Estimated by a model fitted to DFT

When a cubic SrTl (100)/cubic Ag (100) junction is calculated with surrogate r²SCAN+rVV10, the ideal work of separation is 1.9 J/m^2.
When a hexagonal Tm (10-10)/tetragonal Ni3P (110) junction is calculated with surrogate r²SCAN+rVV10, the ideal work of separation is 3.6 J/m^2.
When a cubic Ir3Ge7 (100)/cubic AgCl (100) junction is calculated with surrogate r²SCAN+rVV10 (remark: this method failed a lab check: work of separation), the ideal work of separation is 1 J/m^2.
We ran surrogate r²SCAN+rVV10 on a tetragonal CdZnTe2 (112) [zincblende (110)]/cubic TaRuSb (110) junction and found that its ideal work of separation is 1.8 J/m^2.
We ran surrogate r²SCAN+rVV10 on a tetragonal CuBS2 (101)/cubic Bi12GeO20 (100) junction and found that its ideal work of separation is 0.8 J/m^2.
We ran surrogate r²SCAN+rVV10 on the TaC (110)–CuZn (110) interface (remark: this method has passed no lab check, and failed one on pairs that react) and found that its ideal work of separation is 3.4 J/m^2.
When a hexagonal WC (10-10)/monoclinic Pt3Si (110) junction is calculated with surrogate r²SCAN+rVV10, the ideal work of separation is 3.5 J/m^2.
We ran surrogate r²SCAN+rVV10 on I4/mmm In(110) on Amm2 BaTiO3(010) (remark: this method failed a lab check: work of separation) and found that its ideal work of separation is 0.6 J/m^2.
We ran surrogate r²SCAN+rVV10 on a W (100) (Im-3m)/orthorhombic MoGe2 (001) junction and found that its ideal work of separation is 5.1 J/m^2.
We ran surrogate r²SCAN+rVV10 on I41/amd YSi2(101) on Im-3m Mo(110) and found that its ideal work of separation is 3.7 J/m^2.
We ran surrogate r²SCAN+rVV10 on Al(001) on Ta-ended TaN(0001) (ε-TaN structure) (remark: this method has passed no lab check, and failed one on pairs that react) and found that its ideal work of separation is 4.4 J/m^2.
We ran surrogate r²SCAN+rVV10 on a hexagonal Pd2Si (0001)/cubic LaSn3 (111) junction and found that its ideal work of separation is 2.3 J/m^2.
We ran surrogate r²SCAN+rVV10 on a tetragonal PbBrF (001)/monoclinic Ga4GeO8 (20-1) junction and found that its ideal work of separation is 0.4 J/m^2.
When a rhombohedral B13C2 (01-15)/hexagonal Tc (0001) junction is calculated with surrogate r²SCAN+rVV10, the ideal work of separation is 4.4 J/m^2.
We ran surrogate r²SCAN+rVV10 on a tetragonal Sn (100)/cubic IrAs3 (110) junction (remark: this method failed a lab check: work of separation) and found that its ideal work of separation is 1.6 J/m^2.
We ran surrogate r²SCAN+rVV10 on a tetragonal Ni3P (110)/cubic Mo (110) junction and found that its ideal work of separation is 4.1 J/m^2.
When an orthorhombic Hf3AlN (001)/rhombohedral RbNdSe2 (10-14) junction is calculated with surrogate r²SCAN+rVV10 (remark: this method failed a lab check: work of separation), the ideal work of separation is 1.2 J/m^2.
When I-42d CuGaSe2(110) on P-4m2 CdZnTe2(100) [zincblende (110)] is calculated with surrogate r²SCAN+rVV10, the ideal work of separation is 0.2 J/m^2.
When a cubic GaSb (100)/cubic CuI (110) junction is calculated with surrogate r²SCAN+rVV10, the ideal work of separation is 0.2 J/m^2.
When a hexagonal Ti (0001)/cubic K2O (111) junction is calculated with surrogate r²SCAN+rVV10 (remark: this method failed a lab check: work of separation), the ideal work of separation is 0.5 J/m^2.
When Cmcm ScGe(010) on P63/mmc AgAlO2(10-10) is calculated with surrogate r²SCAN+rVV10 (remark: this method failed a lab check: work of separation), the ideal work of separation is 1.6 J/m^2.
We ran surrogate r²SCAN+rVV10 on a cubic YbIn (110)/cubic ScNiBi (100) junction (remark: this method failed a lab check: work of separation) and found that its ideal work of separation is 1.9 J/m^2.
When the Pt-terminated PtCoO2 (0001)–RuAl (110) interface is calculated with surrogate r²SCAN+rVV10 (remark: this method has passed no lab check, and failed one on pairs that react), the ideal work of separation is 5.7 J/m^2.
We ran surrogate r²SCAN+rVV10 on a cubic TiNiSn (110)/orthorhombic Sc2Te3 (001) junction and found that its ideal work of separation is 2 J/m^2.
When a cubic Co (111)/orthorhombic CoAsS (100) junction is calculated with surrogate r²SCAN+rVV10 (remark: this method failed a lab check: work of separation), the ideal work of separation is 2.3 J/m^2.
We ran surrogate r²SCAN+rVV10 on a cubic Pd16S7 (110)/trigonal Ho2O2Se (01-11) junction (remark: this method failed a lab check: work of separation) and found that its ideal work of separation is 1.3 J/m^2.
When a tetragonal In (110)/orthorhombic NiSi (011) junction is calculated with surrogate r²SCAN+rVV10, the ideal work of separation is 1.7 J/m^2.
We ran surrogate r²SCAN+rVV10 on a hexagonal CoSn (10-10)/cubic YH2 (111) junction and found that its ideal work of separation is 2.1 J/m^2.
We ran surrogate r²SCAN+rVV10 on Fdd2 Y3Ge5(001) on Pnma SrHfO3(010) (remark: this method failed a lab check: work of separation) and found that its ideal work of separation is 1.2 J/m^2.
We ran surrogate r²SCAN+rVV10 on a cubic ScS (100)/cubic Nb3Pt (100) junction and found that its ideal work of separation is 2.4 J/m^2.
We ran surrogate r²SCAN+rVV10 on the MoN-terminated MoN (11−20)–Pt (111) interface (remark: this method has passed no lab check, and failed one on pairs that react) and found that its ideal work of separation is 3.6 J/m^2.
When a cubic ScSb (100)/tetragonal Hf2Si (001) junction is calculated with surrogate r²SCAN+rVV10, the ideal work of separation is 2.8 J/m^2.